Predictions of a model fitted to DFT for real and hypothetical materials (not simulated directly).

ML-r²SCAN+U run on monoclinic Sr3Sc2Ge4O14(010) surface in C2/c, No. 15, from the bulk band edges finished: valence band maximum below the vacuum level = 6.66 eV
ML-r²SCAN run on tetragonal NaMg8Al4Cu3Te12O4 in I-4, No. 82 finished: hole effective mass m_p* = 1.50 m0